Values estimated by a neural network (not simulated directly):

With ML-r2SCAN, we obtain for amorphous Fe71Co19Hf10 (remark: a learned potential made the glass) a ρ of 8.97 g/cm3. With ML-HSE06 on a learned potential's paths, we obtain for fluorine vacancy (Vac$_{\mathrm{F}}$) diffusion in tetragonal K$_2$PtF$_4$ (space group P4/mmm) (ion charge: -1, path: the easiest) a migration energy of 0.39 eV. Calculations on a ScZn$_{12}$ contact on InGaAs$_2$(110) with ML-r2SCAN yield an interfacial energy of 0.60 J m⁻². Calculations on chlorine incorporated on the oxygen sublattice (ClO) in monoclinic CuZrO$_3$ (space group P2$_1$/c) (at the allowed chemical potentials that minimize its formation energy) with ML-r²SCAN with HSE06 band edges (remark: further charges may be stable) yield a midgap formation energy of 2.20 eV. Calculations on melt-quenched amorphous Ga$_5$Se$_{95}$ with ML-r²SCAN+rVV10 (remark: a learned potential made the glass) yield a ρ of 4.24 g/cm3. With ML-r2SCAN, we obtain for the (100) surface of TbAgHgSe3 (space group P21/m) (from the bulk band edges) (remark: 4f levels left out) an ionization energy of 5.48 eV. With ML-r2SCAN, we obtain for the (130) surface of BaIrAl2 (space group Cmcm) an E$_{ads}$ of OH (r2SCAN) of -2.00 eV. With ML-r²SCAN+rVV10, we obtain for ZnSi3Ge3H8N12 (space group P-1) an effective mass of holes of 3.7 m₀. Calculations on the (11-2) surface of KCu7S4 (space group P1) (from the bulk band edges) with ML-r²SCAN+rVV10 yield an ionization energy of 4.47 eV. With ML-r²SCAN+rVV10, we obtain for rhombohedral Cs$_2$Rb$_2$ZnP$_2$ (space group R-3m) a shear elastic modulus of 5.6 GPa. With ML-r²SCAN+rVV10, we obtain for melt-quenched amorphous Na$_{26}$Te$_{74}$ (remark: a learned potential made the glass) a ρ of 5.25 g/cm3. Calculations on a dilute Si solute in hexagonal Hf (space group P6$_3$/mmc) with ML-r2SCAN yield a dissolution energy from the elemental solute of -0.59 eV. Calculations on triclinic Hf$_2$SiO$_6$ (space group P-1) with ML-r²SCAN, without spin-orbit coupling, over all directions yield an electron effective mass of 2.77 m₀. With ML-r²SCAN+rVV10, we obtain for SrSb$_2$O$_6$(10-11) (P-31m) deposited on Ge(100) (Fd-3m) (remark: this method failed a lab check) a work of separation per unit area of 1.38 J m⁻². With ML-RPBE, we obtain for the (101) facet of monoclinic Ba$_3$Si$_2$N$_2$ (space group P2$_1$/m) an energy of adsorption of N$_2$ (GGA-RPBE) of -0.38 eV. Calculations on the Ti(10-10) (P6$_3$/mmc)/MgSe(100) (Fm-3m) contact with ML-r²SCAN+rVV10 with HSE06 band edges (remark: this method failed a lab check) yield a Schottky barrier Φ$_n$ of 0.00 eV. With ML-r²SCAN+rVV10, we obtain for NdB$_6$(111) (Pm-3m) deposited on FePt(001) (P4/mmm) (remark: this method failed a lab check) a work of separation per unit area of 3.21 J m⁻². With ML-HSE06 + spin-orbit coupling, we obtain for the junction between GaAs$_{1-x}$P$_x$ (x = 0.5) and GaAs on a (001) AlAs substrate (remark: this method failed a lab check) a hole barrier from the first layer into the second layer of -0.13 eV. With ML-r²SCAN+rVV10 with HSE06 band edges, we obtain for iron incorporated on the sulfur sublattice (FeS) in orthorhombic CuNbS$_3$ (space group Pnma) (at the allowed chemical potentials that minimize its formation energy) (remark: further charges may be stable) a midgap formation energy of 2.23 eV. With ML-r2SCAN, we obtain for TiRh3 on CdTe(001) an interfacial energy of 0.73 J m⁻². With ML-r²SCAN+rVV10 with HSE06 band edges, we obtain for the RuB$_2$(100) (Pmmn)/BaTiF$_6$(11-20) (R-3m) contact (remark: this method failed a lab check) a Schottky barrier Φ$_n$ of 0.63 eV. With ML-r2SCAN, we obtain for the crystalline GaWN$_2$–amorphous ZrO$_2$ interface (remark: a learned potential made the glass) a rigid work of separation of 1.98 J m⁻². With ML-r²SCAN+rVV10, we obtain for amorphous Bi52Al35S13 oxide (remark: a learned potential made the glass) a modulus of elasticity in tension of 59 GPa. With ML-r²SCAN+rVV10, we obtain for P63/mmc Ta2GaC(0001) on Fm-3m SrCl2(111) (remark: this method failed a lab check) a work of separation per unit area of 0.73 J m⁻².